ML estimates for known or invented materials (not simulated directly):

CaPd2Cu (I4/mmm) / ML-DFT-r2SCAN / plasma frequency 4.9 eV
Cu2LaAs2 (P4/nmm, No. 129) / ML-DFT-r2SCAN / plasma frequency 4.4 eV
HfNi12Zn3 (P4/mmm) / ML-DFT-r2SCAN / plasma frequency 3.4 eV
Ni4CoLa (Cmmm, No. 65) / ML-DFT-r2SCAN / plasma frequency 3.7 eV
Al2Au3Sr2 (Ima2, No. 46) / ML-DFT-r2SCAN / plasma frequency 3.8 eV
PdCoGaLa8 (R-3m, No. 166) / ML-DFT-r2SCAN / plasma frequency 2.5 eV
CuMnSi2 (Cmcm, No. 63) / ML-DFT-r2SCAN / plasma frequency 2.9 eV
MoReLa2S (P4/mmm, No. 123) / ML-r2SCAN+rVV10 / plasma frequency 4.1 eV
Al2Th (P6_3/mmc, No. 194) / ML-r2SCAN+rVV10 / plasma frequency 2.4 eV
NiSrSe2 (Pc, No. 7) / ML-DFT-r2SCAN / plasma frequency 0.8 eV
Ir2NiFe (I4/mmm, No. 139) / ML-DFT-r2SCAN / plasma frequency 4.5 eV
FeIr3Sr2As4 (P-4m2, No. 115) / ML-DFT-r2SCAN / plasma frequency 2.7 eV